{"formula": "ZnMn3Cr8S16", "sg": "R3m", "xc": "ML-r2SCAN", "electron effective mass [electron masses]": 0.94}
{"formula": "K4CeY3S8", "sg": "P1", "xc": "ML-r2SCAN+rVV10", "electron effective mass [electron masses]": 1.11}
{"formula": "TlUO(NO4)", "sg": "Pna2_1", "xc": "ML-r2SCAN", "electron effective mass [electron masses]": 32}
{"formula": "FrAgIF5", "sg": "Pm", "xc": "ML-r2SCAN", "electron effective mass [electron masses]": 1.56}